compound; symmetry; theory; birefringence
monoclinic Sc2MgIrO6; P21/c; ML-HSE06; 0.211
CsCaZrF7; Cmcm; ML-r²SCAN; 0.015
rhombohedral BSb; R3m; ML-r2SCAN and r2SCAN+rVV10; 0.197
rhombohedral Zn2BiWO6; R-3; ML-HSE06; 0.072